Provenance: each value below was estimated by a machine-learned model emulating the named method, and none was calculated or measured. Some random noise has been added.

In the surrogate r2SCAN description of a single Zr interstitial placed at the MoAl5-on-Ge(111) interface (remark: an idealized interface), the bulk-to-interface transfer energy (dopant energy at the best interface site minus that in the semiconductor) is about -2.32 eV.
When Se on a host lattice site at an interface site in the TaB (relaxed from COD 2310099)/Si(110) stack (remark: an idealized interface) is treated with surrogate r2SCAN, the segregation energy is -2.2 eV.
The surrogate r2SCAN result for the interfacial segregation energy of an interstitial Mo atom at the boundary between Ge(001) and a film of amorphous Ti0.8Zr0.2O2 (remark: an idealized interface; a learned potential made the glass) is -1.5 eV.
With the surrogate r2SCAN functional, the best-site segregation energy (interface minus semiconductor interior) for P at a site normally held by Ge at the Ni3Ge/Ge(110) interface (remark: an idealized interface) works out to about -1.3 eV.
Applied to Ge on a host lattice site where amorphous Ga0.7La0.3O1.5 meets Si(001) (remark: an idealized interface; a learned potential made the glass), surrogate r2SCAN gives the dopant segregation energy (best interface site relative to the semiconductor interior, negative if the interface is preferred) as about -0.1 eV.
Turning to an interstitial O atom at the interface of Si(001) with an overlayer of Er (remark: an idealized interface), the surrogate r2SCAN segregation energy per atom (most stable interface position minus a position inside the semiconductor) amounts to -3.4 eV.
For the interfacial segregation energy of TaSn2 on Si(001) with the Be_Si substitutional defect at the interface (remark: an idealized interface), surrogate r2SCAN yields -1.4 eV.
In this work, the dopant segregation energy (best interface site relative to the semiconductor interior, negative if the interface is preferred) for the Cd/Si(111) interface with the Al_Si substitutional defect (remark: an idealized interface) at the surrogate r2SCAN level is -0.5 eV.
For the interfacial segregation energy of interstitial Fe at an interface site in the Pd/SiGe(001) stack (remark: an idealized interface), surrogate r2SCAN yields about -1.8 eV.
Our surrogate r2SCAN estimate of the solute segregation energy (energy with the dopant at its preferred interface site less that with it in the semiconductor) for the Pt_i defect at an interface site in the ZrGe2/Ge(111) stack (remark: an idealized interface) is -2.6 eV.
With exchange and correlation described by surrogate r2SCAN, the segregation energy for a single Co interstitial located at the Si(001)/Re boundary (remark: an idealized interface) is -3.09 eV.
In the case of one Sb atom in place of a host Ge atom placed at the VGe2-on-Ge(110) interface (remark: an idealized interface), the interface segregation energy (referenced to the dopant inside the semiconductor, negative if the best interface site attracts it) from surrogate r2SCAN is -0.9 eV.
In the surrogate r2SCAN description of C on a host lattice site in the interfacial region of amorphous Al0.5Ca0.5O0.91N0.23/Si3Ge(001) (remark: an idealized interface; a learned potential made the glass), the segregation energy per dopant atom is about -1.19 eV.
Property: segregation energy per atom (most stable interface position minus a position inside the semiconductor); system: a single Te atom replacing Ge located at the Ge(001)/GdSi boundary (remark: an idealized interface); surrogate r2SCAN value: -4.01 eV.
The segregation energy per atom (most stable interface position minus a position inside the semiconductor) that surrogate r2SCAN assigns to an interface between YIr and Si(001) containing N at a site normally held by Si (remark: an idealized interface) is -1.92 eV.
In surrogate r2SCAN, the minimum segregation energy (interface minus semiconductor interior, at the most favourable site) associated with Zn substituting for Si at the interface that Si(111) forms with PtGe (remark: an idealized interface) is -1.4 eV.
The interface segregation energy (referenced to the dopant inside the semiconductor, negative if the best interface site attracts it) obtained with surrogate r2SCAN for a substitutional Ge atom at an interface site in the CaGe (CrB type)/Si(001) stack (remark: an idealized interface) is about -0.27 eV.
